Be4HgSe3Te [P1] was studied in ML-r²SCAN, where its hole density-of-states effective mass equals 1.06 mₑ.
Within ML-r2SCAN+rVV10, BrF2PbTl [P21/m] is found to have a hole density-of-states effective mass of 3.17 mₑ.
Within ML-r2SCAN+rVV10, PbRb2S4U [P2/m] is found to have a hole density-of-states effective mass of 4.2 mₑ.
Cl6CsTcTl [P312] was studied in ML-r2SCAN+rVV10, where its hole density-of-states effective mass equals 10.4 mₑ.
Cs2F6InK [Fm-3m] was studied in ML-r²SCAN, where its hole density-of-states effective mass equals 30.0 mₑ.
Within ML-r²SCAN, Gd3In3O4Rb6S8 [P21] is found to have a hole density-of-states effective mass of 4.2 mₑ.
Within ML-r2SCAN+rVV10, SbSe5Sr2Tl [Cmc21] is found to have a hole density-of-states effective mass of 1.16 mₑ.
Au2CrGaO6 [R3] was studied in ML-r2SCAN+U, where its hole density-of-states effective mass equals 6.0 mₑ.
Within ML-r²SCAN, N11Pr3Si6 [P4bm] is found to have a hole density-of-states effective mass of 2.08 mₑ.
Ba3Y2O6 [P-1] was studied in ML-r²SCAN, where its hole density-of-states effective mass equals 4.6 mₑ.
Within ML-r²SCAN, CaAgP [C2/m] is found to have a hole density-of-states effective mass of 0.49 mₑ.
Hf2Li2N4Sr [R-3m] was studied in ML-r²SCAN, where its hole density-of-states effective mass equals 1.02 mₑ.